Estimates, from a fitted model

For each compound: ML-estimated volume per atom [Å³]; ML-estimated enthalpy of formation [eV/atom]; ML-estimated melting point [kelvin]; ML-estimated Debye temperature [K]
F2MoO5TiZr is 12.81 -3.1 1618 436
F5GaH8N2 is 8.01 -1.4 522 413
AsSe3Si is 25.5 -0.35 740 188
Be0.52Cu0.48 is 9.71 -0.12 1500 478
Pnma Sr3Cl2O2 is 21.4 -3.1 1622 308
As2GeRb2 is 33.3 -0.47 922 163
Hf5Sn0.8In3.2Rh2 is 19.87 -0.62 1775 254
EuNbS is 21.8 -1.4 2019 268
AgC2Cl2EuF6O2 is 16.10 -2.1 562 194
BaH12O12P6Sn is 12.76 -1.4 632 305
Ge2RhYb2 is 19.71 -0.9 1534 234
Br5CsZn2 is 33.2 -1.4 650 132
GdLu2Ga7Pd2 is 18.21 -0.74 1365 274
Fe2La2Se5 is 23.2 -1.4 1575 229
GePr2Te5 is 30.5 -1.1 1388 194
P63/mmc Ba6Na2Cr2Ru2Se17 is 26.6 -1.2 1186 180